Estimates, from a fitted model

- CaIn2Pd: ML-estimated volume per atom ~ 22.1 Å³

Rb7GeISe5 — ML-estimated volume per atom: 37 Å³ per atom